About these data: all values are estimated by a machine-learned model of the named method and are neither calculated nor measured. Some random noise has been added.

For an interface between amorphous SiO2 and Si(001) containing a single Sc interstitial (remark: an idealized interface; a learned potential made the glass), we find the ML-r2SCAN segregation energy (energy change on moving the dopant from inside the semiconductor to its most stable interface site) to be about -2.2 eV.
If you need the segregation energy (dopant energy at the best interface site minus that inside the semiconductor) for the Hf interstitial at the boundary between Si(111) and a film of Sc5Si3 (remark: an idealized interface), ML-r2SCAN gives -2.6 eV.
Density functional theory with ML-r2SCAN puts the segregation energy for a single Te atom replacing Si in the interfacial region of TiB/Si(110) (remark: an idealized interface) at about -1.7 eV.
For a single Se atom replacing Si in the interfacial region of amorphous Sc2O3/Si3Ge(001) (remark: an idealized interface; a learned potential made the glass), we find the ML-r2SCAN segregation energy (dopant energy at the best interface site minus that inside the semiconductor) to be about -1.6 eV.
The ML-r2SCAN value of the bulk-to-interface transfer energy (dopant energy at the best interface site minus that in the semiconductor) for amorphous La2O3 on Si(001) with one Cl atom in an interstitial position at the interface (remark: an idealized interface; a learned potential made the glass) is about -5.4 eV.
For the Pd/Si(111) interface with one Hf atom in an interstitial position (remark: an idealized interface), we find the ML-r2SCAN interface segregation energy (referenced to the dopant inside the semiconductor, negative if the best interface site attracts it) to be about -2.3 eV.
The value we adopt for the ML-r2SCAN bulk-to-interface segregation energy of the Sb/Si(110) heterointerface hosting a single Cl interstitial (remark: an idealized interface) is -4.2 eV.
Note that the ML-r2SCAN segregation energy (minimum dopant energy over interface sites minus its energy within the semiconductor) for the S interstitial at the boundary between Ge(111) and a film of PdGe (remark: an idealized interface) is -3.3 eV.
We report the ML-r2SCAN dopant segregation energy for Te on a host lattice site located at the Ge(110)/HfGe boundary (remark: an idealized interface) as about -2.0 eV.
[ML-r2SCAN] The segregation energy (minimum dopant energy over interface sites minus its energy within the semiconductor) for one B atom in an interstitial position at the interface between Nb2AlC and Ge(110) (remark: an idealized interface) is -3.93 eV.
System: an extra Ru atom between lattice sites at the interface between amorphous Zr0.6Tm0.4O1.54N0.17 and Si(001) (remark: an idealized interface; a learned potential made the glass); functional: ML-r2SCAN; interfacial dopant segregation energy: -1.5 eV.
In this work, the solute segregation energy (energy with the dopant at its preferred interface site less that with it in the semiconductor) for Al occupying one Si site where amorphous HfTiO4 meets Si(001) (remark: an idealized interface; a learned potential made the glass) at the ML-r2SCAN level is -1.0 eV.
Here the segregation energy (energy change on moving the dopant from inside the semiconductor to its most stable interface site) for Mg occupying one Si site in the interfacial region of WSi2/SiGe(001) (remark: an idealized interface) is given by ML-r2SCAN as -1.48 eV.
Within ML-r2SCAN, the interface segregation energy for the Si-on-Ge substitution sitting between the W (bcc) film and the Ge(001) surface (remark: an idealized interface) comes to -0.5 eV.
